Compound & Space group & System & Theory & Remark & Result \\
\hline
TlMn(SeCN)3·3H2O & No. 147 & - & ML-HSE06 & - & ion-clamped dielectric constant 3.5 \\
silver bismuth selenide & No. 166 & Sr substituting for Ag & ML-HSE06 & further charges may be stable & (+1/0) donor level above the valence band 0.7 eV \\
(Eu,Nb)O_x-inserted amorphous SiO2/HfO2 at a cation dose of 3.6×10¹⁴ cm⁻² (50% Eu, 50% Nb) & - & - & ML-r²SCAN & a learned potential made the glass; this method failed a lab check; the HfO2 is largely crystalline & gate threshold voltage shift -0.24 V \\
Rb2NpSnSe4 & P2/m & - & ML-r²SCAN+rVV10 & - & effective mass of holes 0.8 m_0 \\
Ba2Ra4Ti3Pb3S18 & No. 99 & - & ML-r²SCAN, averaged at 300 K, over all directions & - & average hole effective mass 0.9 m_0 \\
Ir & Fm-3m & dilute Sc solute & ML-r²SCAN & - & impurity solution energy relative to its pure element -2.4 eV \\
amorphous Co35B19Ni18Zr28 & - & - & ML-r²SCAN & a learned potential made the glass & formation energy per atom -0.2 eV/atom \\
CdAsP & No. 33 & temperature: 300 & ML-r²SCAN & - & direction-averaged phonon thermal conductivity of the isotopically pure crystal at 300 K from the Boltzmann transport equation with r2SCAN 6 W m⁻¹ K⁻¹ \\
Y & P63/mmc & dilute Nb solute & ML-r²SCAN & - & impurity solution energy relative to its pure element 1.2 eV \\
Nb3Au2/GaN (000-1) contact & - & - & ML-r²SCAN with HSE06 band edges & this method failed a lab check & E_c − E_F at the interface 1.0 eV \\
Cs4CaH4S & No. 87 & - & ML-r²SCAN & - & ion-clamped dielectric constant (r²SCAN) 3.1 \\
CaAlAsSe & No. 26 & Ge substituting for Se & ML-HSE06 & further charges may be stable & (0/-1) acceptor level above the valence band 1.0 eV \\
Ag3AsSe3 (11-20)/AlSb (111)B heterostructure & - & - & ML-r²SCAN+rVV10 with HSE06 band edges & - & VBO (Ag3AsSe3 − AlSb) -0.1 eV \\
CaZn2Si2O7 & No. 63 & neutral vacancy on the Si sublattice, Si-rich limit & ML-r²SCAN & - & defect formation enthalpy ΔH_f 12.8 eV \\
W2Rh9Al & No. 123 & - & ML-r²SCAN & - & plasma energy 4.4 eV \\
Nb6AlC4 & No. 182 & - & ML-r²SCAN, quasi-harmonic to first order & - & r²SCAN orientation-averaged coefficient of linear thermal expansion at 300 K 5 ppm/K \\
BaV16SnO38 & P1 & - & ML-r²SCAN+U & - & formation energy -2.4 eV/atom \\
(221)-oriented Li4Zr5O12 surface & No. 15 & - & ML-r²SCAN & - & surface formation energy 1.0 J m⁻² \\
Ac2Y4Te3As3 & No. 26 & - & ML-r²SCAN & - & modulus of rigidity 38 GPa \\
Cu4SrO5 & No. 84 & - & ML-r²SCAN+U+rVV10 & - & B_0 131 GPa \\
Ag2BaGeS4 (001)/IrP3 (100) heterostructure & - & - & ML-r²SCAN+rVV10 with HSE06 band edges & - & VBO (Ag2BaGeS4 − IrP3) -1.1 eV \\
Ca4In2Ga & No. 166 & - & ML-r²SCAN & - & predicted bandgap energy 0.0 eV \\
SrGa6Te10 & No. 5 & - & ML-r²SCAN+rVV10 & - & effective mass of holes 0.9 m_0 \\
(10-12)-oriented CaNi3B2 surface & No. 181 & - & ML-r²SCAN & - & vacuum work function 3.6 eV \\
crystalline Mg3Bi on amorphous ZrO2 with 4.5 O/nm² between them & - & - & ML-r²SCAN & a learned potential made the glass & work of separation W_sep without relaxation 3.4 J m⁻² \\
Fm-3m K2O(111) on R-3m GeSb2Te4(0001) & - & - & ML-r²SCAN+rVV10 & this method failed a lab check & work of separation 0.3 J m⁻² \\
(010)-oriented NbPdPt surface & No. 44 & - & ML-r²SCAN & - & vacuum work function 4.9 eV \\
CsCaPSe4 & No. 11 & - & ML-r²SCAN and r²SCAN+rVV10 & - & ε_s 8 \\
(021)-oriented Co6Sn5P surface & No. 11 & - & ML-r²SCAN & - & vacuum work function 4.5 eV \\
Cs2SiB4O9 & C2 & - & ML-r²SCAN & - & orientation-averaged linear expansion coefficient α(300 K) 13 ppm/K \\
TaGe2 (0001) on Sr4As2O (001), lattice match 2 & - & - & ML-r²SCAN+rVV10 & this method failed a lab check & work of separation 1.2 J m⁻² \\
SrSnO3/PbZr0.5Hf0.5O3 heterostructure on KNbO3(001) & - & - & an ML model of a dielectric-dependent hybrid with spin–orbit coupling & this method failed a lab check & VBO (SrSnO3 − PbZr0.5Hf0.5O3) -1.4 eV \\